Calculated results with some random noise added

| Formula | Symmetry | System | Method | Remark | Result |
|---|---|---|---|---|---|
| ordered Hf0.5Zr0.5O2 | Pc, #7 | (Ta_Hf–V_O) defect complex, long-range-ordered alloy | approximate DFT-HSE06 | - | binding energy Eb ((Ta_Hf-V_O)^••• from Ta_Hf^• + V_O^••, positive = bound) -0.7 eV |
| diamond cubic Si | Fd-3m, #227 | (C_Si–P_Si) defect complex | approximate DFT-HSE06 | - | binding energy Eb (Fermi energy at the valence band edge, positive = bound) -0.38 eV |
| polar orthorhombic HfO2 | Pca21, #29 | (Mg_Hf–Sc_Hf) defect complex | approximate DFT-HSE06 | the host may rearrange around Mg_Hf(0) | binding energy Eb (neutral pair from neutral constituents, positive = bound) 1.03 eV |
| InGaZnO4 | P2/m | Sn on Ga's site next to interstitial H, an ordered alloy | approximate DFT-HSE06 | - | binding energy Eb (Fermi energy at the conduction band edge, positive = bound) -0.54 eV |